Surrogate-model predictions

According to estimated HSE06, interstitial H next to interstitial Na in α-Al2O3 (R-3c) has a complex binding energy ((H_i-Na_i)[+2] formed from H_i[+1] + Na_i[+1], energy cost of separating the pair) of -0.12 eV.

At the surrogate HSE06 level, a complex of a lithium-on-silicon substitution and oxygen at an interstitial site in 4H-silicon carbide shows a complex binding energy ((Li_Si-O_i)[-1] formed from Li_Si[-1] + O_i[0], energy cost of separating the pair) of 2.1 eV.